Machine-learning estimates, not calculations

According to ML-estimated r2SCAN+rVV10, a film of B2 NdZn(111) on hexagonal Ta3AlC2(0001) has an ideal work of separation of 3.55 J/m².